Calculated results with some random noise added

approximate HSE06 run on zinc-blende aluminum arsenide, substitutional C on the As site next to substitutional C on the As site finished: E_bind (C_As (q = -1) + C_As (q = -1) → (C_As-C_As) (q = -2), positive if bound) = -0.69 eV
approximate HSE06 run on cubic MgO (magnesium oxide) in Fm3̄m, No. 225, substitutional N on the O site next to a H interstitial (remark: N_O–H_i(+4) may not be converged) finished: E_bind (N_O (q = +3) + Hᵢ (q = +1) → (N_O-Hᵢ) (q = +4), positive if bound) = -0.59 eV